# Learned estimates of DFT results for materials that may not exist

We ran ML-r2SCAN on the (11-3) surface of Li5Cd7 [C2/m] and found that its work function is 3.72 eV. When the (11-20) surface of InNi4Ag4Sb2 [P-6m2] is calculated with ML-r2SCAN, the work function is 4.40 eV. We ran ML-r2SCAN on the (1 3 1) BaPd₄Si₂ surface [Cmmm] and found that its work function is 3.57 eV. When the (1 1 0) IrTa₂O₇ surface [Pnma] is calculated with ML-r2SCAN+rVV10, the work function is 6.37 eV. We ran ML-r2SCAN on the (1 1 2) LaCoPdSn surface [P4/nmm] and found that its work function is 3.49 eV. We ran ML-PBEsol on the (311) surface of Fe2CrAg [Fm-3m] and found that its work function is 4.20 eV. We ran ML-r2SCAN on the (0 1 0) CuZn₂Ga surface [Pmmn] and found that its work function is 4.51 eV. When the (100) surface of SmAu2Al [Fm-3m] is calculated with ML-r2SCAN, the work function is 4.21 eV.